{"formula": "tetragonal BaCo4B4", "sg": "P42/n, tetragonal", "xc": "ML-r²SCAN", "imaginary dielectric function ε2 (interband only) at 3 eV": 11}
{"formula": "tetragonal YRuSi3", "sg": "I4mm, tetragonal", "xc": "ML-r²SCAN", "imaginary dielectric function ε2 (interband only) at 3 eV": 15}
{"formula": "BaNiZn2", "sg": "R3m", "xc": "ML-r²SCAN", "imaginary dielectric function ε2 (interband only) at 3 eV": 6.7}
{"formula": "rhombohedral SrRhZnIn", "sg": "R3m, rhombohedral", "xc": "ML-r²SCAN", "imaginary dielectric function ε2 (interband only) at 3 eV": 6.1}
{"formula": "monoclinic ScPtAlGe", "sg": "C2/m, monoclinic", "xc": "ML-r²SCAN", "imaginary dielectric function ε2 (interband only) at 3 eV": 16}
{"formula": "PdAgZn14", "sg": "P4/mmm", "xc": "ML-r²SCAN", "imaginary dielectric function ε2 (interband only) at 3 eV": 9}
{"formula": "monoclinic CaLa2Ni4Al2", "sg": "C2/m, monoclinic", "xc": "ML-r²SCAN", "imaginary dielectric function ε2 (interband only) at 3 eV": 12}
{"formula": "tetragonal CuAg4Ge4", "sg": "I4/mmm, tetragonal", "xc": "ML-r²SCAN", "imaginary dielectric function ε2 (interband only) at 3 eV": 11}
{"formula": "monoclinic Sr2PdGe2", "sg": "C2/m, monoclinic", "xc": "ML-r²SCAN", "imaginary dielectric function ε2 (interband only) at 3 eV": 9}
{"formula": "K3Ag2F7", "sg": "I4/mmm", "xc": "ML-r2SCAN+rVV10", "imaginary dielectric function ε2 (interband only) at 3 eV": 0.16}
{"formula": "tetragonal NbNi4Pt4", "sg": "I4/mmm, tetragonal", "xc": "ML-r²SCAN", "imaginary dielectric function ε2 (interband only) at 3 eV": 19}
{"formula": "trigonal BaLaGa3NiRu", "sg": "P3m1, trigonal", "xc": "ML-r²SCAN", "imaginary dielectric function ε2 (interband only) at 3 eV": 10}
{"formula": "hexagonal BaPdTi", "sg": "P-62m, hexagonal", "xc": "ML-r²SCAN", "imaginary dielectric function ε2 (interband only) at 3 eV": 10}
{"formula": "Sc2Mg3Ag", "sg": "P-1", "xc": "ML-r²SCAN", "imaginary dielectric function ε2 (interband only) at 3 eV": 9}
{"formula": "tetragonal Ta4Ru5Sb", "sg": "P4/mmm, tetragonal", "xc": "ML-r²SCAN", "imaginary dielectric function ε2 (interband only) at 3 eV": 26}
{"formula": "CaCd", "sg": "Pm-3m", "xc": "ML-r²SCAN", "imaginary dielectric function ε2 (interband only) at 3 eV": 6.2}